Estimated by a model fitted to DFT

theta-Al2O3 [C2/m], Mo on Al's site next to P on Al's site; surrogate DFT-HSE06; E_b for p-type limit, E_F = E_v (positive means attraction) -2.5 eV
baddeleyite-type HfO2, tungsten–tungsten complex (W_Hf–W_Hf); ML-predicted DFT-HSE06; E_b for W_Hf^0 + W_Hf^+1 → (W_Hf–W_Hf)^+1 (positive means attraction) 0.27 eV
monoclinic ZrO2, carbon–vacancy complex (C_O–V_Zr); surrogate DFT-HSE06; E_b for C_O^-2 + V_Zr^-4 → (C_O–V_Zr)^-6 (positive means attraction) -1.48 eV
4H-SiC [P63mc], B on Si's site next to interstitial Ni; surrogate DFT-HSE06; E_b for neutral pair from neutral constituents (positive means attraction) 2.33 eV